All results below come from a machine-learned surrogate that estimates what the named method would give; none is a calculation or measurement. Some random noise has been added.

ML-HSE | the complex formed by an Au atom occupying a Ga lattice site and a H atom occupying an O lattice site in beta-Ga₂O₃ (C2/m, No. 12) | binding energy (positive if they attract) (between neutral defects) | about 1.4 eV
We consider F on O's site next to Li on Sn's site in rutile SnO2 (P42/mnm), for which the ML-HSE binding energy of the complex (neutral pair from neutral constituents, isolated defects minus complex) is 3.4 eV.
For reference, the ML-HSE E_bind (positive means attraction) for neutral pair from neutral constituents for the V(P)–Tiᵢ center in zinc-blende gallium phosphide (#216) is about 2.7 eV.
Next is a pair made of a Mo interstitial and a Sc interstitial in B4 ZnO, where ML-HSE puts the binding energy E$_b$ for neutral defects (positive means attraction) at 0.4 eV.
When Br on O's site next to interstitial Pd in rutile TiO2 (P42/mnm) is treated with ML-HSE, the pairing energy (isolated defects minus complex) for neutral pair from neutral constituents is about -0.67 eV.
What does ML-HSE give for the binding energy (positive if they attract) (between neutral defects) of the nickel-chromium pair (Ni_Zn–Cr_i) in zinc-blende ZnSe? 2.0 eV.
For a complex of Nb replacing Si and Zn replacing Si in β-silicon nitride, ML-HSE gives the pair binding energy (energy cost of separating the pair) for neutral pair from neutral constituents as 5.0 eV.
